Surrogate-model predictions

Within ML-predicted HSE, the Cl_O-Ge_Al associate in θ-aluminum oxide in C2/m (remark: shallow levels aren't counted) is found to have a (2-/0) level relative to the valence band maximum of 6.56 eV.